We used a machine-learned model to estimate what the named method would give for every value below; these are not calculations or measurements. Some random noise has been added.

Estimated defect binding energy (pair and separate parts all uncharged, positive means bound) for one P atom in place of a host O atom in the first coordination shell of Mo at an interstitial site in rutile SnO2 (ML-predicted HSE06): 3.0 eV.
ML-predicted r2SCAN predicts the best-site segregation energy for one Na atom in an interstitial position at the interface of ZrSi2 on Ge(001) (remark: an idealized interface) to be -1.5 eV.
Here the segregation energy (negative when the best interface site is more stable than a site inside the semiconductor) for an interstitial Pt atom in the interfacial region of CuAl2/Si(001) (remark: an idealized interface) is given by ML-predicted r2SCAN as -2.95 eV.
The predicted pair binding energy (energy of the isolated neutral defects minus that of the neutral pair) for the first-neighbour pair formed by Sb at a site normally held by Si and substitutional O on the Ge site in SiGe, using ML-predicted HSE06, is 1.1 eV.
With the ML-predicted r2SCAN functional, the segregation energy (best interface site versus semiconductor bulk, negative values favour pile-up) for an interface between Er and Si(001) containing interstitial W (remark: an idealized interface) works out to about -2.8 eV.
ML-predicted HSE06 predicts the defect binding energy (pair and separate parts all uncharged, positive means bound) for a complex of substitutional Al on the Si site and a single Re atom replacing Si at nearest-neighbour separation in SiGe, ordered as zinc blende (the real alloy is random) to be 0.22 eV.
Estimated association energy (energy released on pairing, with all species neutral) for La substituting for Ge adjacent to the V_Si defect in SiGe, ordered as zinc blende (the real alloy is random) (ML-predicted HSE06): 3.6 eV.
ML-predicted r2SCAN interfacial work of separation (both surfaces relaxed, impurity retained by the one that binds it more strongly) for the Cu(001)/Sr-ended cubic perovskite-type SrMoO3(001) interface after the addition of 0.85 ML of Si (remark: not checked against measurements): 0.88 J/m².
Applied to a single Cu interstitial adjacent to Zr substituting for Ge in SiGe, ordered as zinc blende (the real alloy is random), ML-predicted HSE06 gives the defect-pair binding energy (all species neutral, positive for attraction) as 0.93 eV.
What does ML-predicted HSE06 give for the neutral-pair binding energy (positive when the pair is more stable than its separate neutral parts) of the nearest-neighbour pair of one vanadium atom in an interstitial position and an extra N atom between lattice sites in bixbyite Y2O3? 5.8 eV.
Evaluating the work of separation (relaxed, with the impurity staying on whichever surface gives the lower energy) for β-gallia-type Ga2O3(100) covered first with 8.5 atoms of F per square nanometre and then with Os(0001) (remark: not checked against measurements) with ML-predicted r2SCAN gives 0.3 J/m².
The ML-predicted HSE06 prediction for the binding energy (drop in energy from two distant neutral defects to one neutral pair) of rutile TiO2 containing interstitial Li and substitutional H on the O site as nearest neighbours is 1.69 eV.
Going by ML-predicted r2SCAN, the bulk-to-interface segregation energy for one Hf atom in an interstitial position at an interface site in the ZrSi/Ge(110) stack (remark: an idealized interface) should be -3.4 eV.
The ML-predicted r2SCAN prediction for the segregation energy per atom (most stable interface position minus a position inside the semiconductor) of Se on the Si sublattice at the interface that Si(111) forms with W (remark: an idealized interface) is -1.9 eV.
The ML-predicted HSE06 value of the pairwise binding energy for the first-neighbour pair formed by the S_i defect and a single Re atom replacing Si in SiGe (F-43m) (remark: all defects neutral) is about 1.58 eV.
Method: ML-predicted r2SCAN+rVV10; property: work of separation (relaxed separated slabs minus the joined interface, per unit area, with the impurity on its preferred side); structure: Ta(110) on Ta2O5(100) (B-type pentoxide structure) with a sheet density of 1.0e15 B atoms per cm² trapped beneath the film (remark: this method failed a lab check: a work of adhesion's change between two substrates); value: about 1.17 J/m².
ML-predicted HSE06 predicts the incremental binding energy (separate cluster and interstitial minus the combined complex, all neutral) for a single Al interstitial trapped by the dopant-decorated vacancy AsV in germanium to be 4.8 eV.
Note on an interstitial H atom located at the Si(111)/Cd boundary (remark: an idealized interface): dopant segregation energy (best interface site relative to the semiconductor interior, negative if the interface is preferred) with ML-predicted r2SCAN is -1.7 eV.
